Machine-learning estimates, not calculations

[ML-r²SCAN+rVV10] Pm-3n Nb3Pt(111) on P21/m V2O5(001) (remark: this method failed a lab check: work of separation): work of separation = 4.12 J/m²
[ML-r²SCAN+rVV10] cubic PbS(111) on orthorhombic K2SO4(001): work of separation = 0.42 J/m²
[ML-r²SCAN+rVV10] PtSi(011)–Ce(111) interface (remark: this method has passed no lab check, and failed one on pairs that react): work of separation = 3.34 J/m²
[ML-r²SCAN+rVV10] cubic LuRh2(111) on trigonal ZrTe2(0001): work of separation = 1.69 J/m²
[ML-r²SCAN+rVV10] P6/mmm YGa2(0001) on I41/amd TbVO4(100) (remark: this method failed a lab check: work of separation): work of separation = 2.34 J/m²
[ML-r²SCAN+rVV10] P63/mmc Cr2AlC(10-10) on P21/c NdSe2(100) (remark: this method failed a lab check: work of separation): work of separation = 1.02 J/m²
[ML-r²SCAN+rVV10] hexagonal ZnS(0001)B on cubic Mg2Ge(111): work of separation = 0.64 J/m²
[ML-r²SCAN+rVV10] Pm-3m PdCu3(110) on Fm-3m Na2S(110) (remark: this method failed a lab check: work of separation): work of separation = 1.2 J/m²
[ML-r²SCAN+rVV10] hexagonal Zr5Ge3(10-10) on cubic BaO(100) (remark: this method failed a lab check: work of separation): work of separation = 1.26 J/m²
[ML-r²SCAN+rVV10] P-3m1 HfTe2(0001) on Pm-3m YbHg(111): work of separation = 1.17 J/m²
[ML-r²SCAN+rVV10] ε-ZnO2H2(001) on antifluorite Na2Te(110): work of separation = 0.9 J/m²
[ML-r²SCAN+rVV10] trigonal Ti2O(10-10) on orthorhombic Mo2C(111): work of separation = 5.03 J/m²